Estimates for ideal, clean interfaces

[ML-estimated r2SCAN+rVV10] Li(110)/MoO3(100) stack (remark: this method failed a lab check: a work of adhesion's change between two substrates): interfacial cleavage energy = 4.1 J/m²
[ML-estimated r2SCAN+rVV10] Ti2GaN(0001) on a Ba5Ta4O15(0001) substrate (remark: this method failed a lab check: work of separation): work of separation (WoS) = 0.6 J/m²
[ML-estimated r2SCAN+rVV10] In(101) on a ThO2(111) substrate (remark: this method failed a lab check: work of separation): work of separation (WoS) = 0.61 J/m²
[ML-estimated r2SCAN+rVV10] tetragonal MoO2(001) on a PmPo(100) substrate: work of separation (WoS) = 1.84 J/m²
[ML-estimated r2SCAN+rVV10] V2AlC(0001) on a rhombohedral LaAlO3(11-20) substrate (remark: this method failed a lab check: work of separation): work of separation (WoS) = 2.13 J/m²
[ML-estimated r2SCAN+rVV10] Xe(110) on a RbLuO2(10-14) substrate: work of separation (WoS) = 0.19 J/m²
[ML-estimated r2SCAN+rVV10] HfB2(10-11) on a NdZn(111) substrate: work of separation (WoS) = 2.75 J/m²
[ML-estimated r2SCAN+rVV10] CuZn(110) on VC(001) (rock salt structure) (remark: this method has passed no lab check, and failed one on pairs that react): interfacial cleavage energy = 2.13 J/m²
[ML-estimated r2SCAN+rVV10] TiW(100) [bcc (100)] on a TiN(100) substrate: work of separation (WoS) = 2.38 J/m²
[ML-estimated r2SCAN+rVV10] Cr3C(011) on a Pb(111) substrate: work of separation (WoS) = 2.65 J/m²
[ML-estimated r2SCAN+rVV10] Pm-3n V3Si(100) on P213 RuSi(100) (remark: this method failed a lab check: work of separation): work of separation (WoS) = 5.13 J/m²
[ML-estimated r2SCAN+rVV10] Nb(110) on a trigonal SiO2(10-10) substrate (remark: this method failed a lab check: work of separation): work of separation (WoS) = 3.36 J/m²
[ML-estimated r2SCAN+rVV10] RuAl(110) on a LaInO3(001) substrate (remark: this method failed a lab check: work of separation): work of separation (WoS) = 2.22 J/m²
[ML-estimated r2SCAN+rVV10] CuZn(110) on NiGe(011) (MnP structure) (remark: this method has passed no lab check, and failed one on pairs that react): interfacial cleavage energy = 2.34 J/m²
[ML-estimated r2SCAN+rVV10] Ni3B(001) on a β-W(100) substrate: work of separation (WoS) = 5.67 J/m²
[ML-estimated r2SCAN+rVV10] Hf2S(10-10) on a ZnSe(110) substrate (remark: this method failed a lab check: work of separation): work of separation (WoS) = 1.03 J/m²
[ML-estimated r2SCAN+rVV10] P63/mmc PtSb(10-10) on P21/c Pb2O3(10-1) (remark: this method failed a lab check: work of separation): work of separation (WoS) = 1.17 J/m²
[ML-estimated r2SCAN+rVV10] Pd13Te3(100) on a fcc Co(100) substrate: work of separation (WoS) = 3.14 J/m²
[ML-estimated r2SCAN+rVV10] Nb4AlC3(0001) on a SrGa2Te4(010) substrate (remark: this method failed a lab check: work of separation): work of separation (WoS) = 1.41 J/m²
[ML-estimated r2SCAN+rVV10] Ba2Nb5O9(001) on a ZnCr2O4(100) substrate (remark: this method failed a lab check: work of separation): work of separation (WoS) = 2.21 J/m²
[ML-estimated r2SCAN+rVV10] MgAl2O4(100) on a NiO(100) substrate: work of separation (WoS) = 1.3 J/m²
[ML-estimated r2SCAN+rVV10] Ca3SnO(110) on a ZnSe(110) substrate: work of separation (WoS) = 0.88 J/m²
[ML-estimated r2SCAN+rVV10] SrSnO3(010) on a Cs2TeBr6(100) substrate: work of separation (WoS) = 0.28 J/m²
[ML-estimated r2SCAN+rVV10] Ni2B(211) on a HfSi2(010) substrate: work of separation (WoS) = 4.14 J/m²